Task: estimate the ML-r2SCAN meta-GGA result for (Ho,Nb)O_x-inserted amorphous SiO2/HfO2 (inserted cations: 75% Ho, 25% Nb) (remark: a learned potential made the glass; this method failed a lab check; the HfO2 is largely crystalline).
Answer: threshold shift -0.228 V

Q: What does ML-r2SCAN meta-GGA give for (Lu,Ti)O_x-inserted amorphous SiO2/HfO2 (inserted cations: 50% Lu, 50% Ti) (remark: a learned potential made the glass; this method failed a lab check; the HfO2 is largely crystalline)?
A: The threshold shift is -0.091 V.

Q: What does ML-r2SCAN meta-GGA give for (Al,Tc)O_x-inserted amorphous SiO2/HfO2 (inserted cations: 75% Al, 25% Tc) (remark: a learned potential made the glass; this method failed a lab check; the HfO2 is largely crystalline)?
A: The threshold shift is 0.041 V.

Task: estimate the ML-r2SCAN meta-GGA result for (Mg,P)O_x-inserted amorphous SiO2/HfO2 (inserted cations: 50% Mg, 50% P) (remark: a learned potential made the glass; this method failed a lab check; the HfO2 is largely crystalline).
Answer: threshold shift -0.319 V

Task: estimate the ML-r2SCAN meta-GGA result for (Al,P)O_x-inserted amorphous SiO2/HfO2 (inserted cations: 50% Al, 50% P) (remark: a learned potential made the glass; this method failed a lab check; the HfO2 is largely crystalline).
Answer: threshold shift -0.103 V

Q: What does ML-r2SCAN meta-GGA give for (Ag,Al)O_x-inserted amorphous SiO2/HfO2 (inserted cations: 75% Ag, 25% Al) (remark: a learned potential made the glass; this method failed a lab check; the HfO2 is largely crystalline)?
A: The threshold shift is -0.799 V.

Task: estimate the ML-r2SCAN meta-GGA result for (Tc,Nb)O_x-inserted amorphous SiO2/HfO2 (inserted cations: 50% Tc, 50% Nb) (remark: a learned potential made the glass; this method failed a lab check; the HfO2 is largely crystalline).
Answer: threshold shift -0.236 V

Q: What does ML-r2SCAN meta-GGA give for (Rb,La)O_x-inserted amorphous SiO2/HfO2 (inserted cations: 75% Rb, 25% La) (remark: a learned potential made the glass; this method failed a lab check; the HfO2 is largely crystalline)?
A: The threshold shift is -1.813 V.